Estimated by a model fitted to DFT

| crystal | space group | case | functional | result |
|---|---|---|---|---|
| 4H-SiC | P63mc | As on Si's site next to Au on Si's site | ML-HSE06 | binding energy of the complex for (As_Si-Au_Si)^{2-} formed from As_Si^{+} + Au_Si^{3-} (isolated defects minus complex) 1.26 eV |
| corundum (Al2O3) | - | Mo_Al-Sn_Al | estimated HSE06 | binding energy of the complex for Fermi level at the valence band maximum (isolated defects minus complex) -1.42 eV |
| monoclinic HfO2 | - | Na dopant on a Hf site next to an interstitial vanadium atom | surrogate HSE06 | binding energy of the complex for (Na_Hf-vanadium_i)^{2-} formed from Na_Hf^{3-} + vanadium_i^{+} (isolated defects minus complex) 1.52 eV |
| beta-Ga2O3 | C2/m | Cu on Ga's site next to Mn on Ga's site | ML-estimated HSE06 | binding energy of the complex for (Cu_Ga-Mn_Ga)^{2-} formed from Cu_Ga^{-} + Mn_Ga^{-} (isolated defects minus complex) 0.14 eV |
| cubic In2O3 | - | B_In-Cu_i | surrogate HSE06 | binding energy of the complex for (B_In-Cu_i)^{2+} formed from B_In^{0} + Cu_i^{2+} (isolated defects minus complex) 1.15 eV |
| molybdenite (MoS2) | P6_3/mmc, #194 | As_S-Se_S | surrogate HSE06 | binding energy of the complex for (As_S-Se_S)^{0} formed from As_S^{0} + Se_S^{0} (isolated defects minus complex) -0.04 eV |
| c-Si | - | B_Si-Li_i | surrogate HSE06 | binding energy of the complex for (B_Si-Li_i)^{0} formed from B_Si^{-} + Li_i^{+} (isolated defects minus complex) 0.34 eV |
| monoclinic ZrO2 | P2_1/c, #14 | Nb_Zr-Se_O | estimated HSE06 | binding energy of the complex for (Nb_Zr-Se_O)^{+} formed from Nb_Zr^{+} + Se_O^{0} (isolated defects minus complex) 0.27 eV |
| ZB GaAs | - | As_Ga-K_i | estimated HSE06 | binding energy of the complex for neutral defects (isolated defects minus complex) 0.37 eV |
| alpha-quartz SiO2 | P3_221, #154 | Sn_Si-Sn_Si | ML-predicted HSE06 | binding energy of the complex for Fermi level in the middle of the gap (isolated defects minus complex) -0.15 eV |
| sinoite (Si2N2O) | - | Ge_Si-Y_Si | estimated HSE06 | binding energy of the complex for Fermi level at the conduction band minimum (isolated defects minus complex) -0.83 eV |
| 2H-AlN | - | Sc_Al-Si_N | estimated HSE06 | binding energy of the complex for Fermi level at the conduction band minimum (isolated defects minus complex) 0.04 eV |
| cubic diamond (C) | - | Au_C-Si_C | ML-estimated HSE06 | binding energy of the complex for (Au_C-Si_C)^{+} formed from Au_C^{+} + Si_C^{0} (isolated defects minus complex) 1.3 eV |
| alpha-SnO | P4/nmm, #129 | F_O-Lu_Sn | ML-estimated HSE06 | binding energy of the complex for Fermi level at the valence band maximum (isolated defects minus complex) 0.4 eV |
| sphalerite-type CdTe | - | Nb_Cd-V_Cd | surrogate HSE06 | binding energy of the complex for neutral defects (isolated defects minus complex) 1.1 eV |